HfZr2C2 (012) (Fddd) | ML-RPBE | N adsorption energy (RPBE): -3.12 eV
ZnPdGa2Te5 (011) (Pnc2) | ML-r2SCAN+rVV10 | valence band maximum below the vacuum level: 5.24 eV
orthorhombic Ti3B4(001) on monoclinic MoO2(010) | ML-r2SCAN+rVV10 (remark: this method failed a lab check) | work of interfacial separation: 3.20 J/m²
C12H14CaN8 (P21/c), neutral Ca vacancy, Ca-rich | ML-DFT (r2SCAN) | formation enthalpy: 9.31 eV
TiSnGe2Se6 (R3) | ML-r2SCAN, quasi-harmonic to first order | r²SCAN orientation-averaged coefficient of linear thermal expansion at 300 K: 13.3 ×10⁻⁶ K⁻¹
ZnRe2N4 (Pbcm), Re-site vacancy (V_{Re}) | ML-r2SCAN with HSE06 band edges (remark: further charges may be stable) | E(+/0) - E_VBM: 0.33 eV
BaSr3Pt8 (Cmcm) | ML-r2SCAN+rVV10 | shear modulus G: 48.8 GPa
Ca2ZrTiSi2O10 (P-1), substitutional Ni impurity at the Zr site (Ni_{Zr}), under the most favorable growth conditions for the defect | ML-r2SCAN with HSE06 band edges (remark: further charges may be stable) | defect formation enthalpy with the Fermi energy at midgap: 1.11 eV
monolayer PtS2 on Al(110) | ML-r2SCAN+rVV10 | unrelaxed interfacial cleavage energy: 1.01 J/m²
P63/mmc Ti2AlN(0001) on R-3 MgPSe3(0001) | ML-r2SCAN+rVV10 with HSE06 band edges (remark: this method failed a lab check) | Schottky barrier to the conduction band: 1.84 eV
film of Al0.6Zn0.4O1.3 on GaAs | ML-r2SCAN with hybrid band edges (remark: a learned potential made the glass; this method failed a lab check) | conduction band offset (Al0.6Zn0.4O1.3 relative to GaAs): 1.05 eV
SrGaSn (P-6m2) | ML-DFT (r2SCAN) | bare plasma frequency ω_pl: 3.91 eV
La3Si in contact with ZrO2, interfacial oxygen 7 nm⁻² | ML-DFT (r2SCAN) (remark: a learned potential made the glass; this method failed a lab check) | effective work function: 3.48 eV
ZrO2-HfO2-Al2O3 glass (24.3 mol% HfO2 and 5.8 mol% Al2O3, balance ZrO2) | ML-DFT (r2SCAN) (remark: a learned potential made the glass) | static relative permittivity: 21.4
CsGa3Cu5Au5 (Pmna) | ML-DFT (r2SCAN) | shear modulus G: 19.4 GPa
Ta2O5-Al2O3-HfO2 glass (32.5 mol% Al2O3 and 29.1 mol% HfO2, balance Ta2O5) | ML-r2SCAN+rVV10 (remark: a learned potential made the glass) | tensile modulus: 117 GPa